Estimates from a network trained on simulations for known or invented materials (not first-principles results):

Rh<sub>2</sub>ScYO<sub>6</sub> (Cmc2<sub>1</sub>, orthorhombic); ML-r2SCAN0; electronic permittivity: 5.6
W<sub>2</sub>LaKO<sub>8</sub> (C2/m, monoclinic); ML-r2SCAN; electronic permittivity by r2SCAN: 3.9
Sr<sub>2</sub>OTe (P4/nmm, tetragonal); ML-HSE06; electronic permittivity: 4.7
PaInO<sub>3</sub> (Pm-3m, cubic); ML-HSE06; electronic permittivity: 5.4
Bi<sub>3</sub>LiS<sub>5</sub> (C2/m, monoclinic); ML-r2SCAN; electronic permittivity by r2SCAN: 11
Zn<sub>4</sub>Gd<sub>4</sub>As<sub>6</sub>N<sub>12</sub>O<sub>7</sub> (I4mm, tetragonal); ML-r2SCAN; electronic permittivity: 4.9
CuMoO4 (Pmna); ML-HSE06, on the structure from r2SCAN+U; electronic permittivity in HSE06: 4.3
BaFI (Pca2<sub>1</sub>, orthorhombic); ML-HSE06; electronic permittivity: 3.3
Ta<sub>2</sub>CdSr<sub>3</sub>O<sub>9</sub> (P-3m1, trigonal); ML-HSE06; electronic permittivity: 3.9
Cr<sub>4</sub>CeCsI<sub>8</sub> (I-4, tetragonal); ML-r2SCAN; electronic permittivity by r2SCAN: 4.8
Zn<sub>2</sub>TeSe (I-42d, tetragonal); ML-HSE06, on the structure from r2SCAN+rVV10; electronic permittivity in HSE06: 6.9
Mg<sub>2</sub>CaBaF<sub>8</sub> (I-4, tetragonal); ML-HSE06; electronic permittivity: 2.0
Ca3SiAs4 (Pnma); ML-r2SCAN; electronic permittivity by r2SCAN: 11
Cu<sub>2</sub>BaGeS<sub>4</sub> (P2/c, monoclinic); ML-HSE06; electronic permittivity: 5.6
Ni<sub>2</sub>Cs<sub>4</sub>Te<sub>5</sub>S (C2, monoclinic); ML-r2SCAN and r2SCAN+rVV10; electronic permittivity: 7.6
Co2Cu2Sn2F15 (P21); ML-HSE06; electronic permittivity: 2.5
Ta<sub>2</sub>TiZrO<sub>6</sub>N<sub>2</sub> (P-1, triclinic); ML-r2SCAN; electronic permittivity: 6.9
Si2S3 (Pnma); ML-HSE06; electronic permittivity: 7.2
Mo<sub>2</sub>Hf<sub>3</sub>AlLaSr<sub>5</sub>O<sub>18</sub> (C2, monoclinic); ML-r2SCAN; electronic permittivity: 5.0
Ca3Sc2SO8 (R3m); ML-HSE06; electronic permittivity: 3.4
TaLiSiO<sub>5</sub> (F222, orthorhombic); ML-HSE06; electronic permittivity: 3.4
LiCl (Fm-3m, cubic); ML-r2SCAN; electronic permittivity: 2.8
In2TeSe2 (I41md); ML-HSE06; electronic permittivity: 5.8
GaLaO<sub>3</sub> (Pnma, orthorhombic); ML-HSE06, on the structure from r2SCAN; electronic permittivity in HSE06: 4.3